Estimates, from a fitted model

Columns: ML-estimated fundamental band gap [electron-volts]; ML-estimated polycrystalline Young's modulus [GPa]; ML-estimated high-frequency dielectric constant
BaBeH<sub>3</sub>K is 3.53 36.2 3.64
BrFTe is 2.22 25.1 5.1
Fe<sub>2</sub>S<sub>3</sub> is 0.82 95 12.2
CdEuS<sub>4</sub>Sn is 2.22 50.1 5.7
In<sub>5</sub>KTe<sub>12</sub>Zn<sub>4</sub> is 1.50 36.4 7.7
Nb<sub>2</sub>Ni<sub>3</sub>O<sub>8</sub> is 2.75 190 4.88
Zn<sub>0.81</sub>Mn<sub>0.19</sub>Se is 2.80 65 6.1
Ca4TaAlO8 is 5.02 192 3.67